Machine-learning estimates, not calculations

Within ML-r²SCAN+rVV10, cubic VN (100)/hexagonal TaSi2 (10-10) is found to have a work of separation (WoS) of 2.25 J/m². Within ML-r²SCAN+rVV10, cubic Nb3Ge (100)/fcc Pt (100) is found to have a work of separation (WoS) of 5.91 J/m². Within ML-r²SCAN+rVV10, I4/mmm TiH2(101) on R-3m B6As(01-12) (remark: this method failed a lab check: work of separation) is found to have a work of separation (WoS) of 2.83 J/m². tetragonal NbPd3 (112)/tetragonal Ba2PbO4 (110) was studied in ML-r²SCAN+rVV10 (remark: this method failed a lab check: work of separation), where its work of separation (WoS) equals 2.87 J/m². Within ML-r²SCAN+rVV10, Pm-3m TiRu(100) on Cmcm V2B3(010) is found to have a work of separation (WoS) of 7.09 J/m². Within ML-r²SCAN+rVV10, trigonal IrGe4 (10-11)/β′-TaRu (101) is found to have a work of separation (WoS) of 3.35 J/m². Nb2O5 (100) covered by Sr (001) was studied in ML-r²SCAN+rVV10 (remark: this method failed a lab check: a work of adhesion's change between two substrates), where its interfacial cleavage energy equals 1.86 J/m². Within ML-r²SCAN+rVV10, FeB-type ZrGe (010)/orthorhombic Bi2GeO5 (100) (remark: this method failed a lab check: work of separation) is found to have a work of separation (WoS) of 2.59 J/m². monoclinic HfSe3 (001)/half-Heusler HoAuSn (110) was studied in ML-r²SCAN+rVV10, where its work of separation (WoS) equals 1.34 J/m². orthorhombic Ru5Si3 (110)/cubic RuAl (111) was studied in ML-r²SCAN+rVV10, where its work of separation (WoS) equals 4.82 J/m². Within ML-r²SCAN+rVV10, tetragonal Pd4S (100)/α-Pt2Si (112) is found to have a work of separation (WoS) of 3.4 J/m². hexagonal V2AlC (10-10)/rock-salt InTe (111) was studied in ML-r²SCAN+rVV10, where its work of separation (WoS) equals 1.07 J/m². tetragonal WSi2 (001)/tetragonal Y2Ge2O7 (001) was studied in ML-r²SCAN+rVV10 (remark: this method failed a lab check: work of separation), where its work of separation (WoS) equals 1.55 J/m². Within ML-r²SCAN+rVV10, Cmcm ZrGe2(010) on Fm-3m Rb2O(100) (remark: this method failed a lab check: work of separation) is found to have a work of separation (WoS) of 0.63 J/m². fcc Rh (111)/ε-ZnO2H2 (010) was studied in ML-r²SCAN+rVV10 (remark: this method failed a lab check: work of separation), where its work of separation (WoS) equals 1.57 J/m². Within ML-r²SCAN+rVV10, hexagonal La (0001)/hexagonal Hf2S (10-12) is found to have a work of separation (WoS) of 2.46 J/m².